Learned estimates of DFT results for possibly hypothetical materials (not first-principles results):

With ML-DFT (r2SCAN), we obtain for TlH2PO4 [P21/c] (at 300 K) a lattice thermal conductivity without isotope scattering of 0.71 W/mK. Calculations on the Cu–Mn exchange defect in orthorhombic MnCu$_{2}$GeS$_{4}$ (charge: 0) with ML-DFT (r2SCAN) yield a formation energy of a close antisite pair of 0.24 eV. Calculations on F-43m ZnS(110) on Pm-3m CoGa(110) with ML-r2SCAN+rVV10 (remark: this method failed a lab check) yield a work of separation W$_{sep}$ of 1.32 J m⁻². With ML-DFT (r2SCAN), we obtain for the (110) surface of tetragonal Hf$_{4}$GaKO$_{10}$ [I4/m, No. 87] a valence band maximum below the vacuum level of 5.90 eV. With ML-r2SCAN+rVV10, we obtain for cubic Cu$_{2}$O(110) on a tetragonal Ba$_{2}$ZrO$_{4}$(001) substrate (remark: this method failed a lab check) a work of separation W$_{sep}$ of 1.64 J m⁻². With ML-r2SCAN+rVV10, we obtain for triclinic Hg$_{6}$Be$_{2}$SeS$_{7}$ [P$\bar{1}$, No. 2] an average linear thermal expansivity at T = 300 K of 6.5 10⁻⁶/K. With ML-r2SCAN+rVV10, we obtain for amorphous Ge$_{0.57}$Te$_{0.27}$Se$_{0.16}$ (remark: a learned potential made the glass) a volumetric mass density of 5.26 g cm⁻³. Calculations on Sb at the Se position (SbSe) in triclinic Rb$_{3}$GePSe$_{7}$ [P$\bar{1}$, No. 2] with ML-hybrid DFT (HSE06) (remark: further charges may be stable) yield a (+/0) thermodynamic transition level above the valence band edge of 0.89 eV. With ML-r2SCAN+rVV10, we obtain for cubic Ca(111) on a tetragonal BaCu$_{2}$O$_{2}$(112) substrate (remark: this method failed a lab check) a work of separation W$_{sep}$ of 1.98 J m⁻². Calculations on amorphous B$_{0.63}$Na$_{0.37}$O$_{1.13}$ with ML-r2SCAN with HSE06's shift (remark: a learned potential made the glass; this method failed a lab check) yield an estimated optical band gap (Tauc) of 6.49 eV. With ML-DFT (r2SCAN), we obtain for tetragonal Rh$_{3}$Pt$_{4}$Ir$_{8}$Nb$_{15}$ [I$\bar{4}$m2, No. 119] an intraband plasma frequency of 4.18 eV. With ML-HSE06 with spin–orbit coupling, we obtain for a Si$_{0.03125}$Ge$_{0.96875}$/ZnS$_{0.25}$Se$_{0.75}$ heterostructure on a (001) Ge substrate (remark: this method failed a lab check) a CBM of ZnS$_{0.25}$Se$_{0.75}$ relative to Si$_{0.03125}$Ge$_{0.96875}$ of 0.05 eV. Calculations on the (113) surface of orthorhombic Co$_{3}$K$_{2}$S$_{4}$ [Fmmm, No. 69] (from the bulk band edges) with ML-DFT (r2SCAN) yield a valence band maximum below the vacuum level of 4.40 eV. With ML-DFT (r2SCAN), we obtain for a dilute Cr dopant in tetragonal Al [I4/mmm, No. 139] a solution energy E$_{sol}$ (elemental solute reference) of -0.23 eV. Calculations on the (10$\bar{2}$) surface of monoclinic Ti$_{4}$As$_{2}$S [P2$_{1}$, No. 4] with ML-DFT (r2SCAN) yield a specific surface energy of 1.40 J m⁻². Calculations on ScCu on AlGaN2(000-1) with ML-r2SCAN with HSE06 band edges (remark: this method failed a lab check) yield an n-type Schottky barrier height of 1.20 eV. With ML-r2SCAN, quasi-harmonic to first order, we obtain for triclinic Ga$_{9}$Ni$_{13}$ [P$\bar{1}$, No. 2] a r²SCAN orientation-averaged coefficient of linear thermal expansion at 300 K of 12.7 10⁻⁶/K. With ML-DFT (r2SCAN), we obtain for tetragonal Al$_{2}$SeS$_{2}$ [I4$_{1}$md, No. 109] an estimated energy band gap of 3.50 eV. Calculations on Cs2B2S7 [C2/c] with ML-r2SCAN+rVV10 yield a shear modulus of elasticity of 8.9 GPa. With ML-r2SCAN+rVV10 with HSE06 band edges, we obtain for F-43m BAs(111)B on P63/mmc MoTe2(0001), fit 2 a VBM of BAs relative to MoTe$_{2}$ of 0.25 eV. With ML-DFT (r2SCAN), we obtain for triclinic Zr$_{3}$Nd$_{4}$O$_{12}$ [P1, No. 1] an ε$_{∞}$ of 4.37. With ML-BEEF-vdW, on RPBE's structures, we obtain for the (011) surface of monoclinic Bi$_{3}$Pd$_{2}$Sb [P2$_{1}$, No. 4] a BEEF-vdW adsorption energy of CO of -0.50 eV. With ML-DFT (r2SCAN), we obtain for the (013) surface of orthorhombic AlAu$_{3}$Cu$_{4}$ [Immm, No. 71] a work function of 4.77 eV. Calculations on orthorhombic SnAuSr [Imm2, No. 44] with ML-PBEsol with spin–orbit coupling yield a ρ(300 K) of 41.8 uOhm cm. Calculations on the (110) surface of monoclinic Rh$_{3}$CuTl$_{3}$Mn$_{9}$ [P2/c, No. 13] with ML-DFT (r2SCAN) yield a specific surface energy of 1.13 J m⁻². Calculations on the (010) surface of orthorhombic Sn$_{3}$IrLa [Pmn2$_{1}$, No. 31] with ML-DFT (PBEsol) yield a specific surface energy of 0.95 J m⁻². With ML-DFT (r2SCAN), we obtain for tetragonal Ni$_{3}$RhCa$_{2}$P$_{4}$ [P$\bar{4}$m2, No. 115] a bulk modulus B of 132 GPa. Calculations on monoclinic N$_{6}$H$_{18}$Y$_{2}$Te [C2/c, No. 15] with ML-r2SCAN+rVV10 yield an estimated energy band gap of 2.94 eV. With ML-hybrid DFT (HSE06), we obtain for a native Se interstitial (Se$_{\mathrm{i}}$) in orthorhombic AgYSe$_{2}$ [P2$_{1}$2$_{1}$2$_{1}$, No. 19] (remark: further charges may be stable) a (0/-) thermodynamic transition level above the valence band edge of 1.41 eV. With ML-r2SCAN+rVV10, we obtain for ML GaS in contact with ZrN(100) an unrelaxed W$_{sep}$ of 1.45 J m⁻². Calculations on a neutral Fe-site vacancy (VFe) in tetragonal RhFeMg [P4/nmm, No. 129] (iron-rich environment) with ML-DFT (r2SCAN) yield a formation energy of 1.56 eV.